Estimated by a model fitted to DFT

Within ML-estimated r2SCAN+rVV10, Pnma Ni2Si(001) deposited on P6_3/mmc CuS(0001) is found to have a separation work of 2.01 J m⁻².
Within ML-estimated r2SCAN+rVV10, tugarinovite-structured WO2(100) covered by Sr(111) (remark: this method has passed no lab check, and failed one on pairs that react) is found to have an ideal work of separation (W_sep) of 1.74 J m⁻².
Within ML-estimated r2SCAN+rVV10, Al(001) on TiSi2(010) (C54 structure) (remark: this method has passed no lab check, and failed one on pairs that react) is found to have an ideal work of separation (W_sep) of 2.58 J m⁻².
Within ML-estimated r2SCAN+rVV10, R-3 ZnGeO3(0001) deposited on Fm-3m BaF2(111) is found to have a separation work of 0.64 J m⁻².
Cu(111) on La2O3(0001) (A-type sesquioxide structure) was studied in ML-estimated r2SCAN+rVV10 (remark: this method failed a lab check: a work of adhesion's change between two substrates), where its ideal work of separation (W_sep) equals 0.91 J m⁻².
P-4m2 Ga2AsP(112) [zincblende (110)] deposited on Fm-3m SrCl2(110) was studied in ML-estimated r2SCAN+rVV10, where its separation work equals 0.36 J m⁻².
I4/mcm W2B(101) deposited on Cmcm YGe3(010) was studied in ML-estimated r2SCAN+rVV10, where its separation work equals 4.14 J m⁻².
I4/mcm Ta2Si(112) deposited on Fd-3m YNi2(111) was studied in ML-estimated r2SCAN+rVV10, where its separation work equals 4.38 J m⁻².
P2_13 PtAl(111) deposited on Pbcn Mo2C(101) was studied in ML-estimated r2SCAN+rVV10, where its separation work equals 4.02 J m⁻².
Within ML-estimated r2SCAN+rVV10, I4_1md NbP(101) deposited on F-43m HfPdSn(100) (remark: this method failed a lab check: work of separation) is found to have a separation work of 2.86 J m⁻².
Im-3m Ta(110) on Imm2 SrSi6N8(100) was studied in ML-estimated r2SCAN+rVV10 (remark: this method failed a lab check: work of separation), where its separation work equals 3.42 J m⁻².
Within ML-estimated r2SCAN+rVV10, N-terminated antiperovskite-structured Ti3AlN(111) covered by Tl(0001) (remark: this method has passed no lab check, and failed one on pairs that react) is found to have an ideal work of separation (W_sep) of 1.24 J m⁻².
I4_1md NbP(101) deposited on P-3m1 ZrSe2(0001) was studied in ML-estimated r2SCAN+rVV10 (remark: this method failed a lab check: work of separation), where its separation work equals 0.5 J m⁻².
Within ML-estimated r2SCAN+rVV10, Cmcm LaRh(010) deposited on Fm-3m ScSb(100) is found to have a separation work of 1.44 J m⁻².
Pnma NiGe(101) deposited on P6_3/mmc YSF(0001) was studied in ML-estimated r2SCAN+rVV10 (remark: this method failed a lab check: work of separation), where its separation work equals 0.54 J m⁻².
Within ML-estimated r2SCAN+rVV10, K2NiF4-structured Sr2TiO4(001) covered by K(110) (remark: this method failed a lab check: a work of adhesion's change between two substrates) is found to have an ideal work of separation (W_sep) of 0.31 J m⁻².
P3_121 BaZnO2(10-10) deposited on I-42d CdSnAs2(101) was studied in ML-estimated r2SCAN+rVV10, where its separation work equals 0.8 J m⁻².
rock salt-structured BaO(001) covered by Pb(111) was studied in ML-estimated r2SCAN+rVV10 (remark: this method failed a lab check: a work of adhesion's change between two substrates), where its ideal work of separation (W_sep) equals 0.55 J m⁻².
P42/nmc Nb4O5(100) on Cmc21 BaZnF4(010) was studied in ML-estimated r2SCAN+rVV10 (remark: this method failed a lab check: work of separation), where its separation work equals 1.03 J m⁻².
Within ML-estimated r2SCAN+rVV10, P2_1/m MoTe2(001) deposited on P4_2/mnm SnO2(101) (remark: this method failed a lab check: work of separation) is found to have a separation work of 0.39 J m⁻².
Within ML-estimated r2SCAN+rVV10, Fddd RuAl2(101) deposited on P3_221 SiO2(10-10) is found to have a separation work of 2.72 J m⁻².
Pm-3m LiTl(110) deposited on Im-3m W(111) was studied in ML-estimated r2SCAN+rVV10, where its separation work equals 2.46 J m⁻².
I4/mcm Nb5Ge3(211) deposited on R-3 Pd20Te7(11-20) was studied in ML-estimated r2SCAN+rVV10, where its separation work equals 3.39 J m⁻².
Within ML-estimated r2SCAN+rVV10, P63/mmc Co(0001) on R-3 CaPdF6(01-12) (remark: this method failed a lab check: work of separation) is found to have a separation work of 2.17 J m⁻².
Fm-3m Cu(110) on Fm-3m TiN(100) was studied in ML-estimated r2SCAN+rVV10, where its separation work equals 1.74 J m⁻².
Within ML-estimated r2SCAN+rVV10, Cmmm Ta5B6(010) deposited on Ccce AuSn4(010) is found to have a separation work of 2.16 J m⁻².
Within ML-estimated r2SCAN+rVV10, Fm-3m MgS(100) deposited on I4_1/a CaZnF4(101) is found to have a separation work of 0.92 J m⁻².
Pm-3m TmTl(111) deposited on Pnnm CuSe2(101) was studied in ML-estimated r2SCAN+rVV10, where its separation work equals 3.02 J m⁻².
Within ML-estimated r2SCAN+rVV10, Pnma CaZrO3(100) on Immm Na2PtO2(010) is found to have a separation work of 1.13 J m⁻².
I4/mmm SnF4(001) on Pnma BaCl2(100) was studied in ML-estimated r2SCAN+rVV10, where its separation work equals 0.21 J m⁻².
Within ML-estimated r2SCAN+rVV10, Pnma SrRuO3(010) deposited on P6_3/mmc Tl(0001) is found to have a separation work of 1.34 J m⁻².
Within ML-estimated r2SCAN+rVV10, P63/mmc Re(10-10) on Cmce Ga(100) is found to have a separation work of 3.48 J m⁻².